Estimated by a model fitted to DFT

crystal	space group	system	theory	result
2H-WS2	P63/mmc	first-neighbour pair formed by one Mn atom in place of a host W atom and the Re_W substitutional defect	ML-HSE06	charge-neutral pair binding energy 0.68 eV
tetragonal SrTiO3	-	substitutional Sc on the Ti sublattice next to Zn replacing a Sr atom	ML-estimated HSE06	energy gain upon Sc_Ti(-1) + Zn_Sr(-2) → Sc_Ti–Zn_Sr(-3) -0.11 eV
C-type Sc2O3	-	1NN complex of the Ag-on-Sc substitution with Mg occupying one Sc site	ML-predicted HSE06	binding energy of the pair in charge state +1 0.74 eV
zinc-blende GaSb	-	nearest-neighbour configuration of one Mn atom in place of a host Ga atom and Ti on the Ga sublattice	ML-predicted HSE06	binding energy (positive if they attract) (Mn_Ga(0) + Ti_Ga(+1) → Mn_Ga–Ti_Ga(+1)) 0.11 eV
zinc-blende InP	-	1NN complex of As occupying one In site with Ni substituting for In	estimated HSE06	fixed-charge binding energy for As_In(+1) + Ni_In(-1) → As_In–Ni_In(0) 0.34 eV
ZrSiO4	I41/amd	Ti on Si's site next to interstitial Mn	ML-predicted HSE06	binding energy associated with Ti_Si(-1) + Mn_i(0) → Ti_Si–Mn_i(-1) 0.79 eV
silicon	-	nearest-neighbour configuration of an extra Co atom between lattice sites and Ni at an interstitial site	ML-estimated HSE06	binding energy (positive if they attract) (Co_i(+1) + Ni_i(0) → Co_i–Ni_i(+1)) 0.11 eV
bulk 2H-MoS2	-	Nb_Mo substitutional defect directly beside the V_Mo defect	ML-estimated HSE06	complex binding energy, Nb_Mo(-1) + v_Mo(-1) → Nb_Mo–v_Mo(-2) -0.25 eV
hexagonal GeO2	-	magnesium atom occupying a germanium site next to a Mo_Ge substitution	ML-HSE06	binding energy (positive if they attract) (Mg_Ge(-2) + Mo_Ge(+1) → Mg_Ge–Mo_Ge(-1)) 1.95 eV
wurtzite GaN	-	N interstitial with an extra Be atom between lattice sites as its nearest neighbour	ML-estimated HSE06	defect-pair binding energy for Be_i(+2) + N_i(+1) → Be_i–N_i(+3) -0.85 eV
zinc-blende SiGe	F-43m	Ta_Ge-F_i pair, an ordered alloy	ML-estimated HSE06	binding energy (positive if they attract) (Ta_Ge(+1) + F_i(-1) → Ta_Ge–F_i(0)) 0.75 eV
α-quartz SiO2	-	substitutional S on the O site adjacent to an extra Fe atom between lattice sites	ML-HSE06	E_B (neutral) 0.33 eV
cubic Y2O3	Ia-3	In on the Y sublattice with one Si atom in place of a host Y atom as its nearest neighbour	ML-estimated HSE06	charge-conserving binding energy for In_Y(-2) + Si_Y(-1) → In_Y–Si_Y(-3) 0.27 eV
zinc-blende AlAs	-	Hf on the Al sublattice paired with substitutional Ge on the Al site at nearest-neighbour distance	surrogate HSE06	complex binding energy with E_F at mid-gap -0.29 eV
zinc-blende SiC	-	substitutional K on the Si site as a nearest neighbour of Al at a site normally held by Si	ML-predicted HSE06	defect-pair binding energy for Al_Si(0) + K_Si(+1) → Al_Si–K_Si(+1) 0.67 eV
litharge-type SnO	-	one La atom in place of a host Sn atom and a vacancy on the O sublattice side by side	surrogate HSE06	neutral binding energy 0.63 eV
α-Al2O3	-	single Cl atom replacing O directly beside interstitial Cu	ML-estimated HSE06	fixed-charge binding energy for Cl_O(+1) + Cu_i(-1) → Cl_O–Cu_i(0) 1.28 eV
periclase (MgO)	-	Ga_Mg-Ni_i complex	surrogate HSE06	binding energy for all-neutral constituents 0.68 eV
wurtzite AlN	-	1NN complex of a single Zn atom replacing Al with a single Nb atom replacing Al	surrogate HSE06	fixed-charge binding energy (q = -1) 0.14 eV
monoclinic HfO2	P21/c	Li replacing a Hf atom next to an Y_Hf substitution	ML-predicted HSE06	binding energy, neutral complex from neutral partners 1.2 eV
β-Ga2O3	-	Br on O's site next to Ge on Ga's site	surrogate HSE06	charge-neutral pair binding energy -0.48 eV
Hf0.5Zr0.5O2 in hafnia's polar orthorhombic form, with Hf and Zr in alternate (001) planes	-	K on the Hf sublattice next to Mn on the Hf sublattice	ML-HSE06	binding energy (positive if they attract) (K_Hf(-3) + Mn_Hf(-3) → K_Hf–Mn_Hf(-6)) -1.1 eV
rutile TiO2	P42/mnm	Cl_i-H_i pair	ML-predicted HSE06	binding energy (positive if they attract) (between neutral defects) 0.65 eV
wurtzite ZnO	-	K in place of one Zn atom beside B on the Zn site	ML-HSE06	charge-neutral pair binding energy 3.54 eV
InGaZnO4	P2/m	nearest-neighbor pair of Sn replacing an In atom and a Si atom occupying an In site, an ordered alloy	estimated HSE06	reaction energy gain for Si_In(+1) + Sn_In(+1) → Si_In–Sn_In(+2) -0.28 eV
zircon-type HfSiO4	-	nearest-neighbor pair of a Ti atom occupying a Si site and a Mg_Si substitution	ML-estimated HSE06	neutral binding energy 0.48 eV
zinc-blende ZnS	-	Si on Zn's site next to Sr on Zn's site	ML-estimated HSE06	defect-pair binding energy for Si_Zn(0) + Sr_Zn(0) → Si_Zn–Sr_Zn(0) 0.36 eV
diamond	-	N on C's site next to interstitial Ni	estimated HSE06	complex binding energy, N_C(+1) + Ni_i(0) → N_C–Ni_i(+1) 0.85 eV
monoclinic ZrO2	-	complex of Be in place of one Zr atom and substitutional Zn on the Zr sublattice	estimated HSE06	binding energy (positive if they attract) (Be_Zr(-2) + Zn_Zr(-2) → Be_Zr–Zn_Zr(-4)) -0.33 eV
bulk hexagonal BN	-	As atom occupying a B site paired with N on the B site	ML-estimated HSE06	charge-neutral pair binding energy 0.9 eV
β-Si3N4	P63/m	nearest-neighbor pair of Ge at a Si site and substitutional Ag on the Si sublattice	ML-estimated HSE06	binding energy for E_F pinned at mid-gap 0.03 eV
cubic In2O3	-	As on O's site next to interstitial F	ML-predicted HSE06	Fermi-level-dependent binding energy at the host's own trapped hole's level 1 eV